Estimates, from a fitted model

# ML-estimated melting temperature T_m [K]; ML-estimated atomic volume Ω [Å³]; ML-estimated bulk modulus [gigapascals]; ML-estimated Debye temperature [K]; ML-estimated formation enthalpy per atom [eV per atom]
I3N: 310, 36.8, 8.4, 102, 0.35
Lu2Te3: 1800, 32.6, 39.4, 184, -1.47
Rb6MgCo6Re2O17: 1300, 16.02, 53, 279, -1.75
SiBi2S5: 1100, 23.6, 36.6, 218, -0.51
Rb4TePdI12: 680, 42.1, 12.9, 105, -0.84
Li3H5Pd: 770, 8.93, 32.1, 457, -0.38
RbOCP: 670, 23.0, 15.3, 182, -0.89
NiGeO3: 1900, 9.82, 203, 607, -1.72
Rb3PrI6: 880, 48.4, 10.5, 104, -1.69
SrCo2: 1200, 18.01, 74, 237, 0.11
AlTe: 1200, 29.4, 27.9, 199, -0.52
Hf4Zr9S26: 1600, 22.5, 37.7, 255, -1.77
Ce4Ga3: 1200, 26.9, 49.1, 201, -0.59
K3LaCl6: 940, 32.2, 17.4, 195, -2.43
Mo3Se3.6S0.4: 1300, 20.9, 44.1, 203, -0.60
Ir0.67O0.1Se1.9: 1300, 19.57, 93, 251, -0.40
Al4Se: 1100, 20.2, 63, 363, -0.29
K3LaBr6: 900, 36.8, 14.3, 146, -2.14
Sr5As3F: 1700, 27.7, 46.3, 263, -1.75
Na3Sb0.92Pb0.08: 1100, 29.5, 21.1, 247, -0.50
K2AlGaSe4: 1100, 27.8, 22.6, 193, -1.23
Ag1.89Tl0.1Te: 1000, 23.9, 50, 142, -0.12
FeAgF4: 880, 13.30, 61, 283, -2.10
RbCd2Br3 [Cmcm]: 660, 33.2, 15.9, 126, -1.20
TlPd2I5: 610, 33.8, 16.8, 106, -0.37
Ag2Bi2H3I8Cl3: 520, 30.6, 15.7, 115, -0.42
Al3Ni8: 1500, 11.44, 168, 462, -0.43
SmZn2PN4: 1800, 11.82, 160, 498, -0.93
SCl4: 250, 28.2, 7.4, 151, -0.30
BiTeF: 880, 25.6, 35.5, 151, -1.13
Ga2Se3F12: 590, 15.03, 22.5, 249, -2.07
ZrCaWS5: 1600, 21.8, 51, 272, -1.52